These calculated values have been blurred a little, so none is exact.

Turning to a pair made of Be substituting for Ga and N substituting for O (Be_{Ga}–N_{O}) in monoclinic gallium sesquioxide (remark: Be_Ga–N_O(+2) has rearranged away from the named sites; the host may rearrange around Be_Ga–N_O(+2); the host may rearrange around Be_Ga–N_O(+3)), the approximate HSE06 (2+/3+) charge transition level above the VBM amounts to 1.36 eV.
We consider Ga on Ge's site next to In on Ge's site in diamond-cubic Ge (Fd-3m), for which the approximate HSE06 (-/0) charge transition level above the VBM is 0.0 eV.
As for a pair made of C substituting for O and Hf substituting for Si (C_{O}–Hf_{Si}) in alpha-quartz silicon(IV) oxide (remark: C_O–Hf_Si(+2) may not be converged; C_O–Hf_Si(+1) may not be converged; the host may rearrange around C_O–Hf_Si(+1); the host may rearrange around C_O–Hf_Si(+2)), the (+/2+) charge transition level above the VBM with approximate r2SCAN comes out at 1.50 eV.
The table lists the approximate HSE06 (0/+) charge transition level above the VBM for a pair made of P substituting for Ge and P substituting for Si (P_{Ge}–P_{Si}) in zinc-blende SiGe (an ordered alloy) (remark: P_Ge–P_Si can rearrange into a lower defect) as 0.21 eV.
Within the approximate r2SCAN approximation, the (2-/-) charge transition level above the VBM for a pair made of Be substituting for B and a B monovacancy (Be_{B}–V_{B}) in zinc-blende boron nitride (remark: Be_B–v_B can rearrange into a lower defect) takes the value about 2.30 eV.
At the approximate HSE06 level, the (2-/-) charge transition level above the VBM for a pair made of a substitutional Al dopant and a substitutional In dopant (Al_{Si}–In_{Si}) in diamond cubic elemental silicon is 0.8 eV.
Estimated (0/+) charge transition level above the VBM for a pair made of F substituting for O and an O monovacancy (F_{O}–V_{O}) in bixbyite yttrium sesquioxide (approximate PBE0): 5.4 eV.
What does approximate HSE06 give for the (0/+) charge transition level above the VBM of a pair made of Cl substituting for S and Se substituting for S (Cl_{S}–Se_{S}) in 2H-moly disulfide (P63/mmc) (remark: Cl_S–Se_S(0) has its parts in two layers)? 0.98 eV.
Q: What is the approximate r2SCAN (2-/2+) charge transition level above the VBM for C on O's site in HfZrO4 (Pc, an ordered alloy)? A: about 2.11 eV.
If you need the (0/+) charge transition level above the VBM for a pair made of a Ga-on-As antisite and N substituting for As (Ga_{As}–N_{As}) in cubic gallium monoarsenide, approximate r2SCAN gives about 0.1 eV.
Using approximate r2SCAN, we find that the (-/0) charge transition level above the VBM for a pair made of N substituting for O and an O monovacancy (N_{O}–V_{O}) in cubic scandium sesquioxide (Ia-3) is 3.8 eV.
Entry for a pair made of Sc substituting for Hf and an O monovacancy (Sc_{Hf}–V_{O}) in m-hafnium(IV) oxide: approximate HSE06 (-/0) charge transition level above the VBM = about 4.52 eV.
Based on approximate r2SCAN, the (4-/2-) charge transition level above the VBM for a pair made of B substituting for Si and P substituting for Si (B_{Si}–P_{Si}) in HfSiO4 (hafnium(IV) silicate) (I41/amd) (remark: some electrons of B_Si–P_Si(-4) may be the host's own; B_Si–P_Si(-4) may not be converged) is estimated at about 5.71 eV.
Evaluating the (-/0) charge transition level above the VBM for a pair made of Al substituting for Si and C substituting for Si (Al_{Si}–C_{Si}) in β-trisilicon tetranitride with approximate PBE0 gives 1.4 eV.
The approximate HSE06 functional places the (-/0) charge transition level above the VBM for a pair made of an As-on-B antisite and H at an interstitial site (As_{B}–H_{i}) in cubic boron monoarsenide (F-43m) at about 2.03 eV.
According to approximate r2SCAN, the (0/+) charge transition level above the VBM for Al on Hf's site next to W on Hf's site in HfZrO4 (Pc, an ordered alloy) equals 2.62 eV.
Checked the approximate HSE06 (4-/3-) charge transition level above the VBM for a pair made of C substituting for Al and Cl substituting for O (C_{Al}–Cl_{O}) in alpha-aluminum(III) oxide (R-3c) (remark: C_Al–Cl_O(-3) has rearranged away from the named sites; C_Al–Cl_O(-4) can rearrange into a lower defect; C_Al–Cl_O(-4) has rearranged away from the named sites; C_Al–Cl_O(-4) may not be converged; C_Al–Cl_O can rearrange into a lower defect) and got about 7.03 eV.
